formula & symmetry & theory & elastic stiffness C44 [GPa] \\
\hline
SrPdMgZn & R3m & ML-r2SCAN & 15 \\
Mg2Ir2Lu3 & C2/m & ML-r2SCAN & 47 \\